Ge with an amorphous Al₀.₆Zn₀.₄O₁.₆₃N₀.₁₈ overlayer by ML-r2SCAN with hybrid band edges (remark: a learned potential made the glass; this method failed a lab check) -> electron barrier 1.80 eV
Ge with an amorphous Hf₂Nb₂O₉ overlayer by ML-r2SCAN with hybrid band edges (remark: a learned potential made the glass; this method failed a lab check) -> electron barrier 1.55 eV
amorphous Hf0.9Zn0.1O1.63N0.18 on GaAs by ML-r2SCAN with hybrid band edges (remark: a learned potential made the glass; this method failed a lab check) -> electron barrier 1.81 eV
InGaAs₂ with an amorphous Hf₂Sc₂O₇ overlayer by ML-r2SCAN with hybrid band edges (remark: a learned potential made the glass; this method failed a lab check) -> electron barrier 2.87 eV
4H-SiC with an amorphous Y₀.₆Zr₀.₄O₁.₂₄N₀.₃₁ overlayer by ML-r2SCAN with hybrid band edges (remark: a learned potential made the glass; this method failed a lab check) -> electron barrier -0.04 eV
4H-SiC with an amorphous Lu₀.₇Al₀.₃O₀.₉₁P₀.₃₉ overlayer by ML-r2SCAN with hybrid band edges (remark: a learned potential made the glass; this method failed a lab check) -> electron barrier 0.17 eV
amorphous Si2Nb2O9 on InGaP2 by ML-r2SCAN with hybrid band edges (remark: a learned potential made the glass; this method failed a lab check) -> electron barrier 1.12 eV
4H-SiC with an amorphous Nb₀.₉Ti₀.₁O₂.₄₅ overlayer by ML-r2SCAN with hybrid band edges (remark: a learned potential made the glass; this method failed a lab check) -> electron barrier -0.20 eV
amorphous Al0.6Hf0.4O1.7 on monolayer MoTe2 by ML-r2SCAN with hybrid band edges (remark: a learned potential made the glass; this method failed a lab check) -> electron barrier 1.75 eV
single-layer MoTe₂ with an amorphous Mg₀.₇Ta₀.₃O₁.₄₅ overlayer by ML-r2SCAN with hybrid band edges (remark: a learned potential made the glass; this method failed a lab check) -> electron barrier 2.25 eV
amorphous Si0.9Mg0.1O1.9 on Si by ML-r2SCAN with hybrid band edges (remark: a learned potential made the glass; this method failed a lab check) -> electron barrier 2.89 eV
GaN with an amorphous Si₀.₆Zr₀.₄O₁.₇₁P₀.₁₉ overlayer by ML-r2SCAN with hybrid band edges (remark: a learned potential made the glass; this method failed a lab check) -> electron barrier 2.94 eV
InAs with an amorphous Mg₀.₈Al₀.₂O₁.₁ overlayer by ML-r2SCAN with hybrid band edges (remark: a learned potential made the glass; this method failed a lab check) -> electron barrier 3.02 eV
4H-SiC with an amorphous Ti₀.₈Hf₀.₂O₁.₂₂N₀.₅₂ overlayer by ML-r2SCAN with hybrid band edges (remark: a learned potential made the glass; this method failed a lab check) -> electron barrier -0.80 eV
single-layer WSe₂ with an amorphous Hf₀.₈P₀.₂O₁.₈N₀.₂ overlayer by ML-r2SCAN with hybrid band edges (remark: a learned potential made the glass; this method failed a lab check) -> electron barrier 1.51 eV
single-layer MoTe₂ with an amorphous In₀.₆Al₀.₄O₁.₅ overlayer by ML-r2SCAN with hybrid band edges (remark: a learned potential made the glass; this method failed a lab check) -> electron barrier -0.51 eV
single-layer MoS₂ with an amorphous B₀.₇Ca₀.₃O₁.₃₅ overlayer by ML-r2SCAN with hybrid band edges (remark: a learned potential made the glass; this method failed a lab check) -> electron barrier 3.46 eV
4H-SiC with an amorphous Hf₀.₅Lu₀.₅O₁.₂₇N₀.₃₂ overlayer by ML-r2SCAN with hybrid band edges (remark: a learned potential made the glass; this method failed a lab check) -> electron barrier 0.22 eV
single-layer WSe₂ with an amorphous LaS₁.₂₉N₀.₁₄ overlayer by ML-r2SCAN with hybrid band edges (remark: a learned potential made the glass; this method failed a lab check) -> electron barrier 1.85 eV
amorphous Hf0.5Sc0.5O1.5N0.17 on 4H-SiC by ML-r2SCAN with hybrid band edges (remark: a learned potential made the glass; this method failed a lab check) -> electron barrier 0.49 eV
amorphous Al2Ti2O7 on InAs by ML-r2SCAN with hybrid band edges (remark: a learned potential made the glass; this method failed a lab check) -> electron barrier 2.45 eV
amorphous Y0.9Ga0.1O1.5 on monolayer MoTe2 by ML-r2SCAN with hybrid band edges (remark: a learned potential made the glass; this method failed a lab check) -> electron barrier 2.68 eV
amorphous Er0.7Ga0.3O1.5 on 4H-SiC by ML-r2SCAN with hybrid band edges (remark: a learned potential made the glass; this method failed a lab check; 4f levels left out) -> electron barrier -0.15 eV
amorphous Ta0.5Si0.5O1.64N0.41 on GaN by ML-r2SCAN with hybrid band edges (remark: a learned potential made the glass; this method failed a lab check) -> electron barrier 1.56 eV
amorphous Zn0.9Al0.1O1.05 on monolayer MoS2 by ML-r2SCAN with hybrid band edges (remark: a learned potential made the glass; this method failed a lab check) -> electron barrier 0.72 eV
GaN with an amorphous Sc₀.₆Si₀.₄O₀.₃₈N₀.₈₈ overlayer by ML-r2SCAN with hybrid band edges (remark: a learned potential made the glass; this method failed a lab check) -> electron barrier 1.31 eV
amorphous NbTaO5 on Si by ML-r2SCAN with hybrid band edges (remark: a learned potential made the glass; this method failed a lab check) -> electron barrier 0.30 eV
GaAs with an amorphous Pr₂O₃ overlayer by ML-r2SCAN with hybrid band edges (remark: a learned potential made the glass; this method failed a lab check; 4f levels left out) -> electron barrier 1.71 eV
single-layer MoSe₂ with an amorphous Ge₂In₂O₇ overlayer by ML-r2SCAN with hybrid band edges (remark: a learned potential made the glass; this method failed a lab check) -> electron barrier -0.94 eV
Si with an amorphous Ta₀.₉Er₀.₁O₂.₄ overlayer by ML-r2SCAN with hybrid band edges (remark: a learned potential made the glass; this method failed a lab check; 4f levels left out) -> electron barrier 0.68 eV
single-layer WS₂ with an amorphous Si₀.₇Er₀.₃O₁.₁₃N₀.₄₈ overlayer by ML-r2SCAN with hybrid band edges (remark: a learned potential made the glass; this method failed a lab check; 4f levels left out) -> electron barrier 2.17 eV
GaN with an amorphous Sc₀.₆Ge₀.₄O₁.₀₃N₀.₄₄ overlayer by ML-r2SCAN with hybrid band edges (remark: a learned potential made the glass; this method failed a lab check) -> electron barrier 1.25 eV